# Machine-learning estimates for possibly hypothetical materials

Within ML-r²SCAN, a neutral zinc vacancy in Zn$_2$GeSiAs$_4$ in I$\bar{4}$ (in the zinc-rich limit) is found to have a defect formation energy of 2.39 eV.
Within an ML model of the study of adsorption in HSE06 (starting from r2SCAN's structures), the (110) surface of La6FeIn2 in I4/mmm is found to have an adsorption energy of NH3 by HSE06 of -0.82 eV.
Within ML-r2SCAN+U, Cu$_{11}$Ni$_3$O$_{12}$ in Cm is found to have a hole mass of 3.4 m_e.
Within ML-PBEsol, a (110)-oriented surface of Pr$_3$VIr$_2$O in Fd$\bar{3}$m is found to have a surface energy of 1.34 J/m2.